Properties predicted by machine learning for materials that may not exist (not simulated directly):

compound  symmetry  system  theory  remark  result
triclinic Pt11ScGe11O36B  No. 1  -  ML-r2SCANh  -  estimated band gap 1.71 eV
Bi2MoO6  I41/acd  (116) surface  ML-r2SCAN+rVV10  -  E_vac − E_VBM 6.67 eV
Be3Ni on amorphous HfO2  -  -  ML-DFT (r2SCAN)  a learned potential made the glass; this method failed a lab check  effective metal work function 3.57 eV
Bi2NiSiTe6  I4/mcm  -  ML-r2SCAN+rVV10  -  estimated band gap 0.00 eV
monoclinic PdRhBa2  No. 11  (001) slab  ML-DFT (r2SCAN)  -  surface energy σ 0.33 J/m^2
rhombohedral Cr3ZrLaP5  No. 160  -  ML-DFT (r2SCAN)  -  G-modulus 68 GPa
monoclinic C10H18FNO3  No. 4  vacancy-mediated F self-diffusion, ion charge: -1, path: the easiest  ML-HSE06 on a learned potential's paths  -  diffusion energy barrier 1.05 eV
GaSb/InSb0.125As0.875 heterostructure on a (001) Al0.5Ga0.5As0.25Sb0.75 substrate  -  -  ML-HSE06+SOC  this method failed a lab check  conduction band discontinuity ΔEc (positive if higher in the second layer) -0.98 eV
AuSb2/GaAs (001) contact  -  -  ML-r2SCAN with HSE06 band edges  this method failed a lab check  Schottky barrier Φn 0.77 eV
AlSb/Al0.75Ga0.25Sb on InP(001)  -  -  ML-HSE06+SOC  this method failed a lab check  conduction band discontinuity ΔEc (positive if higher in the second layer) 0.02 eV
amorphous Zr25Ti8.3O66.7  -  -  ML-r2SCAN+rVV10  a learned potential made the glass  Young modulus 138 GPa
monolayer ZrSe2 on Ag(100)  -  -  ML-r2SCAN+rVV10  -  energy per unit area to separate the interface into unrelaxed slabs 0.85 J/m^2
Cs2KUF6  P21/c  -  ML-r2SCAN+U  -  estimated band gap 1.73 eV
In0.125Al0.6875Ga0.1875N/Ga0.375Al0.625N heterostructure on a (0001) AlN substrate  -  -  ML-HSE06+SOC  this method failed a lab check  conduction band discontinuity ΔEc (positive if higher in the second layer) 0.47 eV
Zr3SnO8  P-1  Sn on Zr's site  an ML model of the study of a defect (r2SCAN, against HSE06's band edges)  further charges may be stable  formation energy of the defect with the Fermi level at mid-gap, under growth conditions that favour it 0.24 eV
hexagonal Co2CrZr2YB2  No. 187  -  ML-DFT (r2SCAN)  -  bulk modulus K 130 GPa
Rh2Ge/c-BN (110) contact  -  -  ML-DFT (r2SCAN)  -  interfacial energy σ 3.80 J/m^2
Al2Y4WN8  Imm2  -  ML-DFT (r2SCAN)  -  estimated band gap 1.32 eV
monoclinic strontium pyrovanadate  No. 12  Mn_V defect  ML-hybrid DFT (HSE06)  further charges may be stable  E(0/-) - E_VBM 2.68 eV
triclinic C31H26N2O4Ge2  No. 1  -  ML-r2SCAN+rVV10  -  me* 9.0 m_0
rhombohedral GST124  No. 160  N_Te defect  ML-hybrid DFT (HSE06)  further charges may be stable  E(0/-) - E_VBM 0.01 eV
tetragonal InAl8  No. 139  -  ML-DFT (r2SCAN)  -  free-carrier plasma frequency 9.78 eV
orthorhombic Mg5Ca4AsP5  No. 36  at 300 K  ML-r2SCAN+rVV10  -  monoisotopic lattice thermal conductivity 3.3 W m-1 K-1
amorphous SiO2/HfO2 with an oxide layer of 75% Gd and 25% Ac  -  -  ML-DFT (r2SCAN)  a learned potential made the glass; this method failed a lab check; the HfO2 is largely crystalline  Vth change -0.498 V